Estimates for ideal, clean interfaces

With estimated r2SCAN+rVV10, we obtain for Tl(0001) on top of SnO₂(101) (remark: this method failed a lab check: a work of adhesion's change between two substrates) a work of separation (WoS) of 1.13 J/m².
Calculations on CaSc₂O₄(001) covered by BaHCl(001) with estimated r2SCAN+rVV10 yield a work of interfacial separation of 0.59 J/m².
Calculations on Ca₂PI(0001) covered by MoP(101̄1) with estimated r2SCAN+rVV10 (remark: this method failed a lab check: work of separation) yield a work of interfacial separation of 0.53 J/m².
With estimated r2SCAN+rVV10, we obtain for Fd-3m LaRh2(111) on Fd-3m Si(100) (remark: this method failed a lab check: work of separation) a work of interfacial separation of 3.34 J/m².
Calculations on RuAl(110) covered by Ni(110) with estimated r2SCAN+rVV10 yield a work of interfacial separation of 4.48 J/m².
Calculations on Pb(001) on top of Si-terminated V₃Si(111) with estimated r2SCAN+rVV10 (remark: this method has passed no lab check, and failed one on pairs that react) yield a work of separation (WoS) of 1.78 J/m².
With estimated r2SCAN+rVV10, we obtain for La₂O₂S(0001) covered by KI(100) a work of interfacial separation of 0.27 J/m².
Calculations on Rh(111) on top of Zr-terminated SrZrO₃(010) with estimated r2SCAN+rVV10 (remark: this method failed a lab check: a work of adhesion's change between two substrates) yield a work of separation (WoS) of 1.64 J/m².
Calculations on P-3m1 MgO2H2(0001) on P63mc CdS(0001)A with estimated r2SCAN+rVV10 yield a work of interfacial separation of 0.28 J/m².
With estimated r2SCAN+rVV10, we obtain for Ta₂O₅(100) covered by ZrSe₂(0001) a work of interfacial separation of 0.3 J/m².
Calculations on NiB(010) covered by Tb(101̄0) with estimated r2SCAN+rVV10 yield a work of interfacial separation of 3.32 J/m².
With estimated r2SCAN+rVV10, we obtain for P42/nmc HfO2(100) on Ima2 Ca2Al2O5(010) a work of interfacial separation of 2.01 J/m².
Calculations on MgGeP₂(110) covered by ScPtSb(110) with estimated r2SCAN+rVV10 yield a work of interfacial separation of 1.53 J/m².
With estimated r2SCAN+rVV10, we obtain for HfSi(110) covered by Cr₃Si(110) a work of interfacial separation of 4.25 J/m².
With estimated r2SCAN+rVV10, we obtain for Cu₂HgSiSe₄(010) covered by Li₃As(101̄0) a work of interfacial separation of 0.48 J/m².
With estimated r2SCAN+rVV10, we obtain for Fm-3m PaN(100) on P4/nmm TaMoN(001) a work of interfacial separation of 2.31 J/m².
Calculations on P21/c Ba3As14(010) on P4/nmm LaOF(100) with estimated r2SCAN+rVV10 yield a work of interfacial separation of 0.54 J/m².
With estimated r2SCAN+rVV10, we obtain for Rb₂PtCl₆(111) covered by KAuO₂(001) a work of interfacial separation of 0.4 J/m².
Calculations on P63/mmc Re(0001) on P6/mmm CoSn(20-21) with estimated r2SCAN+rVV10 yield a work of interfacial separation of 3.64 J/m².
Calculations on P-6m2 MoP(10-10) on Pm-3m HoRh(110) with estimated r2SCAN+rVV10 yield a work of interfacial separation of 3.39 J/m².
With estimated r2SCAN+rVV10, we obtain for Cu₂CdSnTe₄(001) covered by CoSi₂(110) (remark: this method failed a lab check: work of separation) a work of interfacial separation of 1.19 J/m².
Calculations on Ga₂AsP(001) [zincblende (100)] covered by Ge(100) with estimated r2SCAN+rVV10 yield a work of interfacial separation of 1.27 J/m².
With estimated r2SCAN+rVV10, we obtain for FeSe₂(101) covered by Ti₃AlC(100) (remark: this method failed a lab check: work of separation) a work of interfacial separation of 2.57 J/m².
Calculations on Fe₂B(001) covered by TiGa₃(001) with estimated r2SCAN+rVV10 yield a work of interfacial separation of 4.38 J/m².
With estimated r2SCAN+rVV10, we obtain for Cu(100) covered by Cr₂AlC(0001) a work of interfacial separation of 4.32 J/m².
Calculations on ZrOS(100) covered by CaMg₂Sb₂(0001) with estimated r2SCAN+rVV10 yield a work of interfacial separation of 1.6 J/m².
Calculations on Ta₃N₅(001) covered by Ta₆S(001) with estimated r2SCAN+rVV10 (remark: this method failed a lab check: work of separation) yield a work of interfacial separation of 4.32 J/m².
With estimated r2SCAN+rVV10, we obtain for TiAl(101) on top of YVO₄(100) (remark: this method failed a lab check: a work of adhesion's change between two substrates) a work of separation (WoS) of 1.6 J/m².
Calculations on P6222 NbGe2(10-10) on Fm-3m Au(111) with estimated r2SCAN+rVV10 yield a work of interfacial separation of 2.39 J/m².
Calculations on P6/mmm YSi2(11-20) on R-3m MoB2(01-12) with estimated r2SCAN+rVV10 yield a work of interfacial separation of 2.87 J/m².
Calculations on CoGa(110) covered by LaB₆(111) with estimated r2SCAN+rVV10 yield a work of interfacial separation of 2.06 J/m².
Calculations on ZrRh₃(110) covered by NbGa₃(001) with estimated r2SCAN+rVV10 yield a work of interfacial separation of 4.27 J/m².